Values estimated by a neural network for known or invented materials:

compound; functional; remark; work of separation [J/m²]
orthorhombic SrCO3(101) on top of orthorhombic InBr(010); ML-r2SCAN+rVV10; this method failed a lab check; 0.39